Machine-learning estimates, not calculations

Compound	Theory	Remark	Ideal work of separation [J/m^2]
cubic LaNi2 (111)/orthorhombic Hf3AlN (021)	ML-estimated r²SCAN+rVV10	-	2.7
tetragonal SrNb4O6 (001)/tetragonal NbTe4 (100)	ML-estimated r²SCAN+rVV10	-	1.2
Ta (110) in contact with CaMoO4 (001) (scheelite structure)	ML-estimated r²SCAN+rVV10	this method failed a lab check: a work of adhesion's change between two substrates	2.3
orthorhombic FeAl3Si2 (110)/hexagonal Co (10-10)	ML-estimated r²SCAN+rVV10	-	3.7
tetragonal PdHg (110)/cubic Ge (110)	ML-estimated r²SCAN+rVV10	this method failed a lab check: work of separation	1.7
rhombohedral NaInSe2 (10-11)/cubic Ge (100)	ML-estimated r²SCAN+rVV10	-	0.9
cementite-type Cr3C (011)/cubic SrPd2 (100)	ML-estimated r²SCAN+rVV10	-	2.9
face-centered cubic Pt (111)/orthorhombic Nb3B4 (101)	ML-estimated r²SCAN+rVV10	-	5.2
orthorhombic SrSi6N8 (010)/rhombohedral Ga2O3 (01-12)	ML-estimated r²SCAN+rVV10	-	2.2
Pm-3m LuMg(111) on Fm-3m Xe(100)	ML-estimated r²SCAN+rVV10	this method failed a lab check: work of separation	0.2
cubic YMg (100)/cubic LuMg (111)	ML-estimated r²SCAN+rVV10	-	1.9
P63/mmc Be(0001) on Cmcm VB(010)	ML-estimated r²SCAN+rVV10	-	5
Fm-3m ZrN(100) on Fm-3m Ir2P(111)	ML-estimated r²SCAN+rVV10	-	3.2
tetragonal TiH2 (101)/rhombohedral LaAlO3 (10-11)	ML-estimated r²SCAN+rVV10	this method failed a lab check: work of separation	0.9
tetragonal BiOF (001)/trigonal Rb2PtC2 (10-10)	ML-estimated r²SCAN+rVV10	-	0.3
hexagonal NiAs (10-10)/cubic InP (110)	ML-estimated r²SCAN+rVV10	this method failed a lab check: work of separation	0.9
hexagonal WN (10-10)/perovskite KTaO3 (100)	ML-estimated r²SCAN+rVV10	this method failed a lab check: work of separation	0.7
cubic LaCd (100)/H-phase Ti2AlN (0001)	ML-estimated r²SCAN+rVV10	-	2.8
monoclinic Pd5B2 (100)/hexagonal Hf (0001)	ML-estimated r²SCAN+rVV10	-	4.5
K (110) in contact with Ni2Si (101) (Co2Si structure)	ML-estimated r²SCAN+rVV10	this method has passed no lab check, and failed one on pairs that react	1.3
Cmcm ZrSi2(021) on Cmcm TaB(111)	ML-estimated r²SCAN+rVV10	-	3.4
hexagonal TaB2 (10-11)/CsCl-type TiRe (110)	ML-estimated r²SCAN+rVV10	-	5.1
Pnma PdSi(011) on P4/nmm LaOF(101)	ML-estimated r²SCAN+rVV10	this method failed a lab check: work of separation	1.1
body-centered cubic V (110)/cubic Fe (100)	ML-estimated r²SCAN+rVV10	-	5.4
hexagonal PbI2 (0001)/tetragonal FeGa3 (111)	ML-estimated r²SCAN+rVV10	-	0.4
tetragonal TiAl3 (001)/rhombohedral Sb (0001)	ML-estimated r²SCAN+rVV10	-	1.6
TaN (10-10) (P-62m)/cubic NdSe (100)	ML-estimated r²SCAN+rVV10	-	2.5
cubic ThO2 (111)/rhombohedral Al2O3 (0001)	ML-estimated r²SCAN+rVV10	-	1.6
P63/mmc La(0001) on I41/amd NbBO4(110)	ML-estimated r²SCAN+rVV10	this method failed a lab check: work of separation	2.1
hexagonal Nb3Te4 (10-10)/half-Heusler ZrCoBi (110)	ML-estimated r²SCAN+rVV10	this method failed a lab check: work of separation	1.4
trigonal HfTe2 (0001)/orthorhombic Pt2Ge3 (100)	ML-estimated r²SCAN+rVV10	-	0.9
tetragonal ZrS (001)/cubic GaSb (110)	ML-estimated r²SCAN+rVV10	this method failed a lab check: work of separation	0.6